Estimates from a network trained on simulations for materials that may not exist (not simulated directly):

[ML-r2SCAN] chromium monocarbide (CrC) (P6̄m2, no. 187), (101̄0) slab: surface energy = 3.35 J/m2